Surrogate-model predictions

Fe2B(101) on CoGa(111) by ML-r2SCAN+rVV10 → separation work 3.98 J/m^2
Ru(0001) on Co2AlSi2(11-20) by ML-r2SCAN+rVV10 → separation work 4.31 J/m^2
HoMg(100) on VB2(10-12) by ML-r2SCAN+rVV10 → separation work 3.76 J/m^2
Pm-3m ScPd3(111) on C2/m NbTe2(20-1) by ML-r2SCAN+rVV10 → separation work 1.63 J/m^2
orthorhombic perovskite BaTiO3(010) on LaScO3(001) by ML-r2SCAN+rVV10 → separation work 2.79 J/m^2
Ag2F(10-10) on RuO2(101) by ML-r2SCAN+rVV10 → separation work 1.28 J/m^2
ZrSi(001) on Ag2ZnSiO4(010) by ML-r2SCAN+rVV10 (remark: this method failed a lab check: work of separation) → separation work 2.17 J/m^2
LaCd(110) on hexagonal MoS2(0001) by ML-r2SCAN+rVV10 (remark: this method failed a lab check: work of separation) → separation work 1.23 J/m^2
Pm-3m LuMg(110) on Pna21 LiB3O5(100) by ML-r2SCAN+rVV10 (remark: this method failed a lab check: work of separation) → separation work 1.39 J/m^2
TbMg(111) on In6WO12(0001) by ML-r2SCAN+rVV10 (remark: this method failed a lab check: work of separation) → separation work 2.96 J/m^2
Pd(111) on A15 W(111) by ML-r2SCAN+rVV10 → separation work 5.57 J/m^2
Mo2GaC(0001) on triclinic HfZrO4(001) [baddeleyite (001)] by ML-r2SCAN+rVV10 (remark: this method failed a lab check: work of separation) → separation work 2.44 J/m^2
LaGaO3(110) on AlN(11-20) by ML-r2SCAN+rVV10 → separation work 2.19 J/m^2
NdCd(111) on Co2FeAl(100) by ML-r2SCAN+rVV10 → separation work 3.25 J/m^2
K2PtS2(001) on AlN(10-10) by ML-r2SCAN+rVV10 → separation work 0.48 J/m^2
TiSi2(001) [Fddd] on Ru(10-11) by ML-r2SCAN+rVV10 → separation work 5.48 J/m^2
ThSe(100) on WN(0001) by ML-r2SCAN+rVV10 → separation work 4.58 J/m^2
PdCu3(100) on CuSbS2(001) by ML-r2SCAN+rVV10 (remark: this method failed a lab check: work of separation) → separation work 1.54 J/m^2
SnO2(110)–Os(0001) interface by ML-r2SCAN+rVV10 (remark: this method failed a lab check: a work of adhesion's change between two substrates) → ideal work of separation (W_sep) 2.03 J/m^2
LaPd3(100) on cubic BN(100) by ML-r2SCAN+rVV10 (remark: this method failed a lab check: work of separation) → separation work 2.43 J/m^2
P63/mmc Sr(0001) on Pmmn TaNi3(010) by ML-r2SCAN+rVV10 → separation work 2.58 J/m^2
Pm-3m Pd3Sn(110) on Fm-3m CeO2(110) by ML-r2SCAN+rVV10 (remark: this method failed a lab check: work of separation) → separation work 1.78 J/m^2
Sr-ended SrZrO3(010)–W(110) interface by ML-r2SCAN+rVV10 (remark: this method failed a lab check: a work of adhesion's change between two substrates) → ideal work of separation (W_sep) 1.25 J/m^2
Cu(100) on SrNb2O6(011) by ML-r2SCAN+rVV10 (remark: this method failed a lab check: work of separation) → separation work 0.71 J/m^2